# Values estimated by a neural network for real and hypothetical materials (not first-principles results)

| Formula | Method | Remark | Electron barrier from the first layer into the second [eV] |
|---|---|---|---|
| β-Al0.75In0.25GaO3/β-In0.5Ga1.5O3 on β-In0.25Ga1.75O3(010) | an ML model of a dielectric-dependent hybrid + SOC | this method failed a lab check | -0.93 |
| LaAl0.25Y0.75O3/Sr0.5Pb0.5TiO3 (substrate: NdScO3(001)) | an ML model of a dielectric-dependent hybrid + SOC | this method failed a lab check | -3.17 |
| β-Ga2O3/β-Al1.25Ga0.75O3 (substrate: β-Al0.25Ga1.75O3(001)) | an ML model of a dielectric-dependent hybrid + SOC | this method failed a lab check | 1.12 |
| β-In0.25Ga1.75O3/β-Al0.75Ga1.25O3 on β-In0.25Ga1.75O3(010) | an ML model of a dielectric-dependent hybrid + SOC | this method failed a lab check | 0.91 |
| LaScO3/SrZr0.25Hf0.75O3 (substrate: PrScO3(001)) | an ML model of a dielectric-dependent hybrid + SOC | this method failed a lab check | -0.52 |
| β-Al0.25In0.5Ga1.25O3/β-Al0.25Ga1.75O3 (substrate: β-In0.25Ga1.75O3(001)) | an ML model of a dielectric-dependent hybrid + SOC | this method failed a lab check | 0.26 |
| LaScO3/Ca0.5Pb0.5Hf0.5Ti0.5O3 (substrate: YInO3(001)) | an ML model of a dielectric-dependent hybrid + SOC | this method failed a lab check | -1.90 |
| β-Lu0.5Ga1.5O3/β-Al1.25Ga0.75O3 (substrate: β-AlIn0.5Ga0.5O3(010)) | an ML model of a dielectric-dependent hybrid + SOC | this method failed a lab check | 0.90 |
| PbZr0.25Ti0.75O3/K0.5Ag0.5Ta0.5Nb0.5O3 (substrate: PbZr0.25Ti0.75O3(001)) | an ML model of a dielectric-dependent hybrid + SOC | this method failed a lab check | -0.11 |
| LaGa0.75Sc0.25O3/LaAlO3 (substrate: K0.5Na0.5TaO3(001)) | an ML model of a dielectric-dependent hybrid + SOC | this method failed a lab check | -1.01 |
| PbTiO3/Ba0.5Pb0.5Hf0.25Ti0.75O3 (substrate: NdScO3(001)) | an ML model of a dielectric-dependent hybrid + SOC | this method failed a lab check | -0.07 |
| K0.5Na0.5TaO3/K0.5Ag0.5Ta0.5Nb0.5O3 (substrate: Ba0.5Sr0.5Zr0.25Ti0.75O3(001)) | an ML model of a dielectric-dependent hybrid + SOC | this method failed a lab check | -0.41 |
| β-Al0.25Ga1.75O3/β-Al0.5Y0.25Ga1.25O3 (substrate: β-Al1.5In0.25Ga0.25O3(001)) | an ML model of a dielectric-dependent hybrid + SOC | this method failed a lab check | 0.39 |
| BaTiO3/PbHf0.25Ti0.75O3 (substrate: LaGaO3(001)) | an ML model of a dielectric-dependent hybrid + SOC | this method failed a lab check | 0.04 |
| β-In0.25Ga1.75O3/β-Al2O3 (substrate: β-Al0.25Ga1.75O3(−201)) | an ML model of a dielectric-dependent hybrid + SOC | this method failed a lab check | 1.83 |
| PbHfO3/SrSnO3 (substrate: Ca0.5Pb0.5HfO3(001)) | an ML model of a dielectric-dependent hybrid + SOC | this method failed a lab check | -0.57 |
| β-Al0.25In0.5Ga1.25O3/β-In0.25Ga1.75O3 (substrate: β-Ga2O3(−201)) | an ML model of a dielectric-dependent hybrid + SOC | this method failed a lab check | 0.00 |
| β-In0.25Ga1.75O3/β-AlIn0.5Ga0.5O3 (substrate: β-Al0.25In0.25Ga1.5O3(010)) | an ML model of a dielectric-dependent hybrid + SOC | this method failed a lab check | 0.29 |
| SrZr0.25Hf0.75O3/SrHf0.25Ti0.75O3 on LaInO3(001) | an ML model of a dielectric-dependent hybrid + SOC | this method failed a lab check | -2.03 |
| Sr0.5Pb0.5Sn0.5Ti0.5O3/KTaO3 (substrate: SrZrO3(001)) | an ML model of a dielectric-dependent hybrid + SOC | this method failed a lab check | -0.68 |
| SrZrO3/PbHfO3 on BiAl0.25Sc0.75O3(001) | an ML model of a dielectric-dependent hybrid + SOC | this method failed a lab check | -1.32 |
| PbTiO3/LaAlO3 on LaGa0.5Sc0.5O3(001) | an ML model of a dielectric-dependent hybrid + SOC | this method failed a lab check | 1.89 |
| CaHfO3/SrTi0.25Ge0.75O3 on GdScO3(001) | an ML model of a dielectric-dependent hybrid + SOC | this method failed a lab check | -2.26 |
| β-Al0.75In0.5Ga0.75O3/β-In0.25Ga1.75O3 (substrate: β-Al0.25Ga1.75O3(−201)) | an ML model of a dielectric-dependent hybrid + SOC | this method failed a lab check | -0.22 |
| PbTiO3/LaInO3 (substrate: SrTiO3(001)) | an ML model of a dielectric-dependent hybrid + SOC | this method failed a lab check | 1.68 |
| β-Al1.25Ga0.75O3/β-Al0.75In0.25GaO3 on β-Al0.75Ga1.25O3(001) | an ML model of a dielectric-dependent hybrid + SOC | this method failed a lab check | -0.76 |
| NaSbO3/CaSnO3 on PrScO3(001) | an ML model of a dielectric-dependent hybrid + SOC | this method failed a lab check | 1.69 |
| β-AlIn0.25Ga0.75O3/β-Al1.5In0.5O3 on β-Ga2O3(010) | an ML model of a dielectric-dependent hybrid + SOC | this method failed a lab check | 0.19 |
| Sr0.5Pb0.5Sn0.5Ti0.5O3/Ba0.5Pb0.5TiO3 on PrScO3(001) | an ML model of a dielectric-dependent hybrid + SOC | this method failed a lab check | -1.13 |
| Ca0.5Pb0.5Zr0.75Sn0.25O3/BaSnO3 (substrate: KTaO3(001)) | an ML model of a dielectric-dependent hybrid + SOC | this method failed a lab check | -2.45 |
| β-Al0.75Ga1.25O3/β-Al0.25In0.5Ga1.25O3 (substrate: β-In0.25Ga1.75O3(010)) | an ML model of a dielectric-dependent hybrid + SOC | this method failed a lab check | -0.95 |
| SrHf0.25Ti0.75O3/LaScO3 (substrate: SmScO3(001)) | an ML model of a dielectric-dependent hybrid + SOC | this method failed a lab check | 2.45 |